Estimates from a network trained on simulations for real and hypothetical materials:

We ran ML-HSE06 hybrid DFT on Mg on Al's site in Al4SbAs3 (space group P-43m) (remark: further charges may be stable) and found that its transition level above valence band (0/-1) is 0.14 eV.
We ran ML-HSE06 hybrid DFT on Li on Mg's site in SrMg2S3 (space group P-3m1) (remark: further charges may be stable) and found that its transition level above valence band (0/-1) is 0.28 eV.